Surrogate-model predictions

- P4/mmm BaNb4O6(001) on P42/mnm SnO2(110): surrogate r2SCAN+rVV10 (remark: this method failed a lab check: work of separation) work of separation 1.54 J/m²